Output of a DFT surrogate (not calculations):

film of tetragonal BaNb4O6(001) on L10 MnPt(110) / ML-r²SCAN+rVV10 (remark: this method failed a lab check) / work of separation per unit area: 1.85 J m⁻²
film of C15 ZrW2(111) on half-Heusler YPtSb(110) / ML-r²SCAN+rVV10 (remark: this method failed a lab check) / work of separation per unit area: 3.43 J m⁻²
film of orthorhombic CrB(010) on bcc W(110) / ML-r²SCAN+rVV10 (remark: this method failed a lab check) / work of separation per unit area: 5.96 J m⁻²
film of cubic KMgF3(110) on orthorhombic V2MoO8(010) / ML-r²SCAN+rVV10 (remark: this method failed a lab check) / work of separation per unit area: 1.25 J m⁻²
Fm-3m NaBr(110) on I-4 ZnGa2Se4(100) / ML-r²SCAN+rVV10 (remark: this method failed a lab check) / work of separation per unit area: 0.22 J m⁻²
film of cubic Cu3TaSe4(100) on cubic CsPbF3(110) / ML-r²SCAN+rVV10 (remark: this method failed a lab check) / work of separation per unit area: 0.61 J m⁻²
film of hexagonal Ru7B3(0001) on cubic LaZn(111) / ML-r²SCAN+rVV10 (remark: this method failed a lab check) / work of separation per unit area: 4.25 J m⁻²
film of hexagonal ZnO(11-20) on trigonal Mg4Ta2O9(0001) / ML-r²SCAN+rVV10 (remark: this method failed a lab check) / work of separation per unit area: 1.53 J m⁻²
P63/mmc CrSb(0001) on Cmc21 WP2(010) / ML-r²SCAN+rVV10 (remark: this method failed a lab check) / work of separation per unit area: 2.43 J m⁻²
Pnma MoO3(100) on P63/mmc InSe(0001) / ML-r²SCAN+rVV10 (remark: this method failed a lab check) / work of separation per unit area: 0.20 J m⁻²
film of antifluorite K2S(111) on cubic LaAlO3(110) / ML-r²SCAN+rVV10 (remark: this method failed a lab check) / work of separation per unit area: 0.38 J m⁻²
C2/c Nb2O5(100) on Fd-3m MgAl2O4(111), fit 3 / ML-r²SCAN+rVV10 (remark: this method failed a lab check) / work of separation per unit area: 2.33 J m⁻²
film of tetragonal PdHg(101) on rhombohedral Bi2GeTe4(0001) / ML-r²SCAN+rVV10 (remark: this method failed a lab check) / work of separation per unit area: 0.69 J m⁻²
film of cubic Pd3Sn(111) on cubic MgRh2O4(111) / ML-r²SCAN+rVV10 (remark: this method failed a lab check) / work of separation per unit area: 2.05 J m⁻²
film of cubic V3Ge(100) on cubic MgAu(110) / ML-r²SCAN+rVV10 (remark: this method failed a lab check) / work of separation per unit area: 2.51 J m⁻²
P3121 BeF2(10-11) on Fm-3m Tl2PtCl6(111) / ML-r²SCAN+rVV10 (remark: this method failed a lab check) / work of separation per unit area: 0.37 J m⁻²